## amorphous Ge0.51Si0.39Sr0.1OxNy (N/(N+O) = 0.06)
ML-r2SCAN meta-GGA results
remark: a learned potential made the glass
predicted gap with tail states: 3.4 eV

## PbCd3O4 (space group P-62c), (10-10) surface
ML-r2SCAN meta-GGA results
ionization potential: 5.0 eV

## Be16 Co4 Rh3 Ru1 (space group P3m1, #156)
ML-DFT (PBEsol) results
bulk resistivity at room temperature: 18 micro-ohm cm

## Ba1 O3 Ti1 (space group C222_1, #20), Mn atom occupying a Ti lattice site
ML-r2SCAN with HSE06 band edges results
remark: further charges may be stable
(0/+) donor level above the valence band: 1.0 eV

## Mo4 O15 Y2 (space group P2_1/c, #14), C atom occupying an O lattice site, in the growth that favours it most
ML-r2SCAN with HSE06 band edges results
remark: further charges may be stable
defect formation enthalpy with the Fermi energy at midgap: 5.3 eV

## Be35Sn(CN2)36 (space group I-42m), neutral N vacancy, N-rich
ML-r2SCAN meta-GGA results
formation enthalpy: 1.1 eV

## Ga1 Ge1 La1 Si2(112) (space group P4/nmm, #129)
ML-r2SCAN meta-GGA results
surface energy σ: 0.6 J/m^2

## Si(111) with an YIn overlayer
ML-r2SCAN with HSE06 band edges results
remark: this method failed a lab check
n-type Schottky barrier: 0.3 eV

## PtCOCl2 (space group P42/m)
ML-r2SCAN meta-GGA results
r2SCAN high-frequency relative permittivity: 3.5

## CaCO3 (space group R-3c), (10-11) surface
ML-r2SCAN meta-GGA results
ionization potential: 6.0 eV

## AlN(0001) with a Ta3B4 overlayer
ML-r2SCAN with HSE06 band edges results
remark: this method failed a lab check
n-type Schottky barrier: 2.8 eV

## F10 Hf2 O3 P2 Sr5 (space group C2/c, #15)
ML-r2SCAN+rVV10 results
electron band mass: 3 mₑ

## W(110) on ZrO2(001) (baddeleyite structure)
ML-r2SCAN+rVV10 results
remark: this method failed a lab check
W_sep: 2.2 J/m^2

## amorphous P0.5Ta0.27Bi0.23O2.27
ML-r2SCAN meta-GGA results
remark: a learned potential made the glass
εs: 13

## interface of Cd0.8125Hg0.1875S with InAs (substrate: InP(001))
ML-HSE06+SOC results
remark: this method failed a lab check
valence band discontinuity ΔEv (positive if higher in Hg0.1875Cd0.8125S): -1.3 eV

## Mn5 Sn3 Zr2 (space group P4/nmm, #129)
ML-r2SCAN meta-GGA results
compression modulus: 81 GPa

## H14 N18 O1 (space group P2_1, #4)
ML-r2SCAN+rVV10 results
hole effective mass mh*: 17 mₑ

## Mg4 O5 Sr1 (space group Immm, #71)
ML-r2SCAN meta-GGA results
electron band mass: 0.4 mₑ

## Rb4Y3ErO8 (space group P21/c)
ML-r2SCAN meta-GGA results
hole effective mass mh*: 2.7 mₑ

## amorphous Si0.66P0.2B0.14O2.03
ML-r2SCAN+rVV10 results
remark: a learned potential made the glass
material density: 2.2 g/cm³

## Ga1 Li1 Mg2 S4 (space group I-42m, #121), neutral missing S atom, S-rich
ML-r2SCAN meta-GGA results
formation enthalpy: 3.8 eV

## CaMgO2 (space group Pnma), F on O's site, in the growth that favours it most
ML-r2SCAN with HSE06 band edges results
remark: further charges may be stable
defect formation enthalpy with the Fermi energy at midgap: -0.6 eV

## Co2 O12 Si4 Ti1 (space group P-1, #2)
ML-r2SCAN+U results
hole effective mass mh*: 15 mₑ

## interface of Ge0.9375Si0.0625 with ZnS0.6875Se0.0625Te0.25 (substrate: Si0.9375Ge0.0625(001))
ML-HSE06+SOC results
remark: this method failed a lab check
valence band discontinuity ΔEv (positive if higher in Si0.0625Ge0.9375): 1.3 eV